# A fitted model's guesses

compound; symmetry; theory; remark; result
film of PtSn on Ga₂AsSb(001); -; ML-DFT-r2SCAN; -; interface energy 0.60 J/m²
DyCr₂BiTe₂O₁₂; P-1; ML-r2SCAN+U; 4f levels left out; estimated band gap 2.47 eV
C₂H₅S₃Ag; P2₁/c; ML-r2SCAN+rVV10; -; mean electron mass 1.63 m_e
GeRhF₁₀; Pbcm; ML-r2SCAN+U+rVV10 and HSE06; -; electronic permittivity 2.53
P–Se glass (41 at.% P and 59 at.% Se); -; ML-r2SCAN+rVV10; a learned potential made the glass; density 3.67 g/cm³
PbFe3(SO3)4; R3; ML-r2SCAN+U and HSE06; -; electronic permittivity 3.49
GeGaCaOx glass (Ge:Ga:Ca = 70:19:11); -; ML-r2SCAN with HSE06's shift; "a learned potential made the glass; this method failed a lab check"; estimated Tauc gap 4.25 eV
MnGa₂TeO₈; Cmmm; ML-r2SCAN+U and HSE06; -; electronic permittivity 4.89